Learned estimates of DFT results for possibly hypothetical materials (not calculations):

ML-r2SCAN with HSE06 band edges run on Cr₃Ga/c-BN(001) (remark: this method failed a lab check) finished: Schottky barrier height for electrons = 3.23 eV
ML-r2SCAN with HSE06 band edges run on Mo₃S₄/ZnO(0001̄) (remark: this method failed a lab check) finished: Schottky barrier height for electrons = 0.96 eV
ML-r2SCAN with HSE06 band edges run on Fe3Ge on O-terminated diamond(111) (remark: this method failed a lab check) finished: Schottky barrier height for electrons = 3.72 eV
ML-r2SCAN with HSE06 band edges run on YRh/α-Ga₂O₃(0001) (remark: this method failed a lab check) finished: Schottky barrier height for electrons = 0.17 eV